Surrogate-model predictions for materials that may not exist

Crystal, Symmetry, System, Method, Remark, Result
Al3Sc(111) on Li2O(111) (antifluorite structure), -, -, ML-r²SCAN+rVV10, this method failed a lab check, work of interfacial separation per unit area 0.51 J m⁻²
triclinic Sc7O2N5, P-1, (111) facet, ML-r2SCAN, -, vacuum work function 2.02 eV
trigonal CoSeRh, P3m1, -, ML-r²SCAN+rVV10, -, E_form -0.09 eV per atom
SrCuSb2O5, P1, (100) surface, ML-r2SCAN, -, surface energy σ 0.34 J m⁻²